# Properties predicted by machine learning for real and hypothetical materials

## Ni3Nb6Sc21Zr6N35 (space group Pc, monoclinic)
ML-r2SCAN meta-GGA results
estimated Eg: 0.00 eV

## tetragonal Ba2ZrO4(001) with a fcc Rh(100) overlayer
ML-r2SCAN+rVV10 with HSE06 band edges results
remark: this method failed a lab check
Schottky barrier to the conduction band: 1.62 eV